Estimates, from a fitted model

# ML-estimated band gap [eV]; ML-estimated high-frequency dielectric constant; ML-estimated Debye characteristic temperature [K]; ML-estimated static dielectric constant
ZrS0.2Se1.8 1.07, 10, 224, 39.0
NiSeF (P21/c) 1.67, 5.9, 317, 8.7
BiI2.25Br0.75 1.86, 7.0, 107, 10.2
I2O7 3.11, 3.9, 275, 7.6
Ho1.99Ni0.01O3 (holmium nickel oxide) (No. 206) 5.25, 3.5, 390, 11.9
CaZrO0.74S2.26 2.51, 6.6, 365, 34.1
TiGeSe6 (No. 12) 0.87, 12, 209, 21.6
Ba3GaNb2O1.8As7.2 0.88, 10, 234, 17.0
Al0.01C2N1.99NiS2 2.44, 4.6, 264, 6.3
MgB2C2 2.11, 7.8, 922, 15.4
K0.01Ag0.99Cu6Se4 (potassium silver copper selenide) 1.15, 11, 201, 15.0
Ga0.8B0.2N (No. 186) 3.84, 5.0, 677, 10.3
CdAg2GeSe4 1.42, 7.5, 179, 10.5
AgBO2 (No. 33) 2.99, 3.3, 299, 8.3
Sb0.8P1.2S3 2.28, 6.6, 198, 13.9
CsAg2Br3 (cesium silver bromide) 3.57, 3.3, 103, 7.3
Zn0.986Se0.5285Te0.2265Sb0.259 1.41, 7.8, 258, 11.2
LiMoSe2 (lithium molybdenum selenide) (No. 2) 0.73, 13, 306, 17.3
YNi0.92Sb0.94As0.06 0.19, 16, 335, 19.5
SrMnN2O8 2.56, 3.4, 337, 7.6
Zn0.41Mg0.59Fe2O4 1.92, 4.6, 581, 14.1
Cd1.45InY0.1Sn0.45O4 3.00, 4.2, 367, 15.7
Ba2S5 2.60, 5.0, 237, 10.9
BaAg1.95SnCu0.05Se4 1.41, 7.0, 160, 12.9
Zn0.4Mg0.6SnSb2 0.52, 14, 228, 16.0
RbYO2 (rubidium yttrium oxide) 5.58, 3.4, 400, 12.9
Na7.96Li0.04CsB21O36 4.87, 2.3, 455, 5.3
Fe0.5Co0.5C2N2O2 3.29, 3.1, 345, 5.6
K2Ca3Ga2F14 (potassium calcium gallium fluoride) 9.32, 1.9, 357, 7.2
AgPt2S4 (silver platinum sulfide) 0.82, 13, 214, 14.5
AgGaS1.98Se0.02 2.65, 5.7, 253, 8.5
HgSnS3 (mercury tin sulfide) 1.82, 7.7, 189, 19.0